| compound | space group | system | method | remark | result |
|---|---|---|---|---|---|
| NaAcS2 | R-3m | - | ML-r2SCAN | - | me* 0.59 m_e |
| TmBi2O4At | P4/mmm | - | ML-r2SCAN | - | total (electronic + ionic) dielectric constant 27.8 |
| CGe2O6 | C2/c | antisite Ge on the C sublattice (Ge_C) | ML-DD-RSH-CAM | further charges may be stable | ε(+1/0) − Ev 2.92 eV |
| amorphous Ta62Ti22Si10Ga6 oxide | - | - | ML-r2SCAN | a learned potential made the glass | ε(0) 17.2 |
| amorphous Si72Y23Al5 oxynitride with 23% N | - | - | an ML model of a learned potential | - | mass density ρm 3.20 g/cc |
| Co2TaGe | I4/mmm | - | ML-r2SCAN | - | plasma energy ħω_p 3.46 eV |
| amorphous SiO2/HfO2 stack with an oxide layer whose cations are 75% neodymium and 25% magnesium | - | - | ML-r2SCAN | a learned potential made the glass; this method failed a lab check; the HfO2 is largely crystalline | shift in threshold voltage -0.543 V |
| amorphous Hf58La32Al10 oxynitride with 36% N | - | - | ML-r²SCAN+rVV10 | a learned potential made the glass | material density 7.98 g/cc |